Estimated by a model fitted to DFT

According to ML-estimated r2SCAN+rVV10, a film of hexagonal Pt2B(0001) on monoclinic MgWO4(010) (remark: this method failed a lab check: work of separation) has an ideal work of separation (W_sep) of 0.63 J/m^2.
At the ML-estimated r2SCAN+rVV10 level, La(111)/Sr-terminated SrHfO3(010) (remark: this method failed a lab check: a work of adhesion's change between two substrates) shows a separation work of 1.26 J/m^2.
According to ML-estimated r2SCAN+rVV10, a film of cubic CeO2(111) on cubic Mg2Ge(111) has an ideal work of separation (W_sep) of 1.22 J/m^2.
According to ML-estimated r2SCAN+rVV10, a film of cubic ZrRh3(110) on cubic AlP(110) (remark: this method failed a lab check: work of separation) has an ideal work of separation (W_sep) of 3.54 J/m^2.
At the ML-estimated r2SCAN+rVV10 level, a film of tetragonal Ni3P(110) on cubic Mg3NF3(100) (remark: this method failed a lab check: work of separation) shows an ideal work of separation (W_sep) of 1.44 J/m^2.
At the ML-estimated r2SCAN+rVV10 level, a film of cubic Ir(100) on half-Heusler YPtSb(100) (remark: this method failed a lab check: work of separation) shows an ideal work of separation (W_sep) of 3.1 J/m^2.
According to ML-estimated r2SCAN+rVV10, Pnma SrNbO3(100) on Pnma GdScO3(100) (remark: this method failed a lab check: work of separation) has an ideal work of separation (W_sep) of 3.29 J/m^2.
At the ML-estimated r2SCAN+rVV10 level, a film of NaCl-type ThP(100) on cubic AlP(100) (remark: this method failed a lab check: work of separation) shows an ideal work of separation (W_sep) of 1.36 J/m^2.
According to ML-estimated r2SCAN+rVV10, a film of orthorhombic Sr3As4(110) on cubic ZnS(100) has an ideal work of separation (W_sep) of 0.76 J/m^2.
At the ML-estimated r2SCAN+rVV10 level, a film of cubic TmAu(111) on hexagonal MoSe2(0001) (remark: this method failed a lab check: work of separation) shows an ideal work of separation (W_sep) of 1.27 J/m^2.
At the ML-estimated r2SCAN+rVV10 level, a film of orthorhombic Ge2ON2(100) on tetragonal BaTiO3(110) shows an ideal work of separation (W_sep) of 3.11 J/m^2.
According to ML-estimated r2SCAN+rVV10, a film of face-centered cubic Pb(110) on monoclinic TiS3(10-1) (remark: this method failed a lab check: work of separation) has an ideal work of separation (W_sep) of 0.51 J/m^2.
According to ML-estimated r2SCAN+rVV10, a film of antifluorite Be2C(111) on cubic C(111) has an ideal work of separation (W_sep) of 3.28 J/m^2.
According to ML-estimated r2SCAN+rVV10, R-3m PtCoO2(0001) on Pm-3m Ni3Si(110) has an ideal work of separation (W_sep) of 5.64 J/m^2.
At the ML-estimated r2SCAN+rVV10 level, Fm-3m Rh(110) on Fm-3m LaSe(100) shows an ideal work of separation (W_sep) of 2.9 J/m^2.
According to ML-estimated r2SCAN+rVV10, a film of trigonal HfSe2(0001) on distorted antiperovskite Ca3AsN(100) has an ideal work of separation (W_sep) of 0.69 J/m^2.
At the ML-estimated r2SCAN+rVV10 level, a film of FeSi-type PdGa(111) on tetragonal CuAu(110) shows an ideal work of separation (W_sep) of 2.7 J/m^2.
According to ML-estimated r2SCAN+rVV10, P42/mnm IrO2(110) on Pm-3m CsHgF3(100) (remark: this method failed a lab check: work of separation) has an ideal work of separation (W_sep) of 1.72 J/m^2.
At the ML-estimated r2SCAN+rVV10 level, a film of cubic Ba2MgWO6(100) on cubic GaP(100) shows an ideal work of separation (W_sep) of 1.54 J/m^2.
At the ML-estimated r2SCAN+rVV10 level, a film of NaCl-type ThP(100) on rutile-type IrO2(100) shows an ideal work of separation (W_sep) of 3.3 J/m^2.
At the ML-estimated r2SCAN+rVV10 level, a film of hexagonal TaSi2(0001) on hexagonal YCu5(11-21) shows an ideal work of separation (W_sep) of 3.58 J/m^2.
According to ML-estimated r2SCAN+rVV10, C2/m TaSb2(10-1) on Fd-3m YPt2(111) has an ideal work of separation (W_sep) of 2.36 J/m^2.
At the ML-estimated r2SCAN+rVV10 level, a film of cubic Fe(100) on tetragonal PtS(101) (remark: this method failed a lab check: work of separation) shows an ideal work of separation (W_sep) of 2.52 J/m^2.
According to ML-estimated r2SCAN+rVV10, Ga(010) on ZrO2(−111) (baddeleyite structure) (remark: this method failed a lab check: a work of adhesion's change between two substrates) has a separation work of 0.88 J/m^2.